Estimates for ideal, clean interfaces

| compound | method | work of separation [J/m²] |
|---|---|---|
| Fd-3m ZrMo2(110) on P63/mmc Ru(10-11) | estimated r2SCAN+rVV10 | 5.4 |
| I4/mcm Cr5B3(101)/Im-3m Li(111) | estimated r2SCAN+rVV10 | 2.7 |